Estimates from a network trained on simulations for known or invented materials (not simulated directly).

[ML-r2SCAN+U] Co1 F6 Fr1 Pd1 (Imma): estimated band gap with SOC = 0.21 eV
[ML-hybrid DFT (HSE06)] Be1 Mg3 Se4 (Pnma): estimated band gap with SOC = 3.68 eV